Estimates for ideal, clean interfaces

| Compound | Method | Work of separation (WoS) [J/m2] |
|---|---|---|
| Fm-3m Pb(111) on P4/mcc NbTe4(111) | ML-r²SCAN+rVV10 | 0.72 |
| PrAlO3 (10-14) (R-3c) deposited on HfO2 (010) (Pbca) | ML-r²SCAN+rVV10 | 2.37 |